Estimates for ideal, clean interfaces

When P-4m2 AlGaAs2(100) [zincblende (110)] on P63/mmc InGaO3(11-20) is calculated with ML-estimated r2SCAN+rVV10, the work of separation is 1.66 J m⁻². We ran ML-estimated r2SCAN+rVV10 on Nb3Si2(100) on NbTe4(100) and found that its work of separation is 2.19 J m⁻².